crystal  functional  barrier height ΦBn [eV]
Pt3Sn (111) bonded to LaOBr (001) (matlockite type)  ML-r²SCAN+rVV10 with HSE06 band edges  2.14
Cd (0001) bonded to LiGaO2 (010) (β-NaFeO2 type)  ML-r²SCAN+rVV10 with HSE06 band edges  1.54
NiAl (110) bonded to AlN (10−10) (wurtzite type)  ML-r²SCAN+rVV10 with HSE06 band edges  3.04
Cu (001) bonded to SnO (001) (litharge type)  ML-r²SCAN+rVV10 with HSE06 band edges  -0.30
Al (111) bonded to NaF (110) (rock salt type)  ML-r²SCAN+rVV10 with HSE06 band edges  1.86
Au (001) bonded to Ta2O5 (110) (B-type pentoxide type)  ML-r²SCAN+rVV10 with HSE06 band edges  2.53
Ni(111) on AlN(10−10) (wurtzite structure)  ML-r²SCAN+rVV10 with HSE06 band edges  3.22
NiAl (110) bonded to B2O3 (01−11) (trigonal boria type)  ML-r²SCAN+rVV10 with HSE06 band edges  3.33
Ga (010) bonded to Na2O (111) (antifluorite type)  ML-r²SCAN+rVV10 with HSE06 band edges  2.61
AgMg(110) on La-ended La2SiO5(010) (X1 oxyorthosilicate structure)  ML-r²SCAN+rVV10 with HSE06 band edges  1.77
CuPd (110) bonded to InTaO4 (010) (wolframite type)  ML-r²SCAN+rVV10 with HSE06 band edges  2.20
RuAl(110) on LaGaO3(120) (orthorhombic perovskite structure)  ML-r²SCAN+rVV10 with HSE06 band edges  2.30
Mo (110) bonded to Al-terminated LiAlO2 (101) (γ-LiAlO2 type)  ML-r²SCAN+rVV10 with HSE06 band edges  2.83
Cd (0001) bonded to SrO (001) (rock salt type)  ML-r²SCAN+rVV10 with HSE06 band edges  2.29
Cu (001) bonded to CaZrO3 (001) (orthorhombic perovskite type)  ML-r²SCAN+rVV10 with HSE06 band edges  1.81
Pb(111) on MgO(110) (rock salt structure)  ML-r²SCAN+rVV10 with HSE06 band edges  3.06
Pd (001) bonded to CaO (110) (rock salt type)  ML-r²SCAN+rVV10 with HSE06 band edges  2.76
Mg (0001) bonded to LaInO3 (100) (orthorhombic perovskite type)  ML-r²SCAN+rVV10 with HSE06 band edges  0.66
Al3Sc (111) bonded to La2O3 (0001) (A-type sesquioxide type)  ML-r²SCAN+rVV10 with HSE06 band edges  1.48
Cu (001) bonded to Sr-terminated SrHfO3 (101) (orthorhombic perovskite type)  ML-r²SCAN+rVV10 with HSE06 band edges  2.40
Ag (111) bonded to MgF2 (100) (rutile type)  ML-r²SCAN+rVV10 with HSE06 band edges  2.40
Cu3Au(111) on Hf-ended SrHfO3(010) (orthorhombic perovskite structure)  ML-r²SCAN+rVV10 with HSE06 band edges  2.70
Pd(111) on KTaO3(110) (cubic perovskite structure)  ML-r²SCAN+rVV10 with HSE06 band edges  0.19
Fe (110) bonded to ZrO2-terminated BaZrO3 (001) (cubic perovskite type)  ML-r²SCAN+rVV10 with HSE06 band edges  1.34
Cu(111) on LiTaO3(10−10) (lithium niobate structure)  ML-r²SCAN+rVV10 with HSE06 band edges  1.46
CuAu (101) bonded to LiF (001) (rock salt type)  ML-r²SCAN+rVV10 with HSE06 band edges  6.50
Tl(0001) on CaO(110) (rock salt structure)  ML-r²SCAN+rVV10 with HSE06 band edges  2.03
TiAl (101) bonded to SnO2 (100) (rutile type)  ML-r²SCAN+rVV10 with HSE06 band edges  -0.57
Sr (001) bonded to SnO2 (110) (rutile type)  ML-r²SCAN+rVV10 with HSE06 band edges  -0.70
Al (111) bonded to SrF2 (111) (fluorite type)  ML-r²SCAN+rVV10 with HSE06 band edges  2.43
Sr (111) bonded to AlF3 (01−12) (rhombohedral trifluoride type)  ML-r²SCAN+rVV10 with HSE06 band edges  1.99
TiN(001) on MgTiO3(10−14) (ilmenite structure)  ML-r²SCAN+rVV10 with HSE06 band edges  0.65